MnRh$_{2}$W (space group No. 59) was studied in ML-DFT-r2SCAN, where its free-carrier plasma energy without interband screening equals 3.64 eV.

Within ML-DFT-r2SCAN, InFeMg$_{3}$N$_{4}$ (space group No. 186) (at T = 300 K) is found to have a phonon thermal conductivity for a grain size of 100 nm of 11.8 W/m·K.

Within ML-DFT-r2SCAN, Zn$_{3}$Ba (space group No. 166) is found to have an imaginary part of the dielectric constant due to interband transitions at 3 eV of 8.9.

CeRhO3 (space group R-3c) was studied in ML-DFT-r2SCAN, where its energy separation between the two highest valence bands equals 0.057 eV.

Within ML-DFT-r2SCAN, InPd$_{3}$Mn (space group No. 15) is found to have a saturation magnetisation μ_0M_s of 0.007 T.

Y$_{7}$Lu$_{8}$N$_{6}$ (space group No. 166) was studied in ML-DFT-r2SCAN, where its V/N equals 21.1 A^3/atom.

Within ML-r²SCAN+U, ZnMoO$_{5}$P (space group No. 9) is found to have an elastic stiffness C33 of 195 GPa.

Within ML-DFT-r2SCAN, FeHf$_{3}$Sc$_{3}$P$_{2}$ (space group No. 189) is found to have a minimum plasma frequency of 1.65 eV.